Estimates, from a fitted model

For each compound: ML-estimated linear coefficient of thermal expansion [10⁻⁶/K]; ML-estimated enthalpy of formation from the elements [eV/at.]; ML-estimated highest phonon frequency [cm⁻¹]
Ge<sub>2</sub>As<sub>3</sub>Au = 7.8, -0.03, 282
Fe<sub>0.9</sub>Ga<sub>0.1</sub>ZrI<sub>6.5</sub> = 24.0, -0.79, 224
NbCu<sub>2</sub> (P6/mmm) = 11.2, -0.04, 249
Cl<sub>0.9905</sub>Cr<sub>0.0095</sub> (Im-3m) = 43.6, -0.19, 541
SrDy<sub>2</sub>CoO<sub>5</sub> = 11.2, -3.13, 722
HGd(WSe<sub>4</sub>)<sub>2</sub> = 14.4, -0.61, 803
B<sub>0.98</sub>Pt<sub>0.04</sub>W<sub>0.96</sub> = 6.1, -0.36, 677
GdCr<sub>0.91</sub>Mg<sub>0.09</sub>O<sub>3</sub> = 8.5, -3.18, 708
Ge3O8Sn = 5.3, -1.96, 879
Li<sub>24</sub>Ga<sub>136</sub> = 18.1, -0.13, 322
Fe2OHC3 = 15.4, -0.17, 2496
Eu<sub>2</sub>Pb<sub>2</sub>O<sub>7</sub> = 8.2, -2.19, 639
Li<sub>7</sub>CaAl<sub>3</sub>F<sub>18</sub> = 23.0, -3.64, 685
V<sub>0.51</sub>C<sub>0.49</sub> = 8.0, -0.55, 554
TaTi2 = 7.4, -0.02, 274
Lu<sub>0.96</sub>Zr<sub>0.04</sub> = 9.8, -0.10, 145
Ba<sub>4.5</sub>Sr<sub>0.5</sub>P<sub>3</sub>O<sub>12.89</sub>H<sub>0.89</sub>F<sub>0.09</sub>Cl<sub>0.04</sub> = 15.5, -3.12, 1535
V<sub>6</sub>MoWS<sub>3</sub>O<sub>24</sub> = 12.5, -2.06, 1169
NiSn<sub>4</sub> = 16.9, -0.16, 181
Na3GeTe3 = 27.2, -0.79, 239
PdO<sub>0.8</sub>S<sub>0.2</sub> = 7.1, -0.60, 620
Ni<sub>3</sub>S<sub>4</sub>O<sub>10</sub>F<sub>2</sub> = 15.9, -1.40, 1112
Si<sub>0.99</sub>W<sub>0.01</sub> = 2.5, -0.03, 517
As7.6H0.4S8.1 = 32.4, -0.14, 601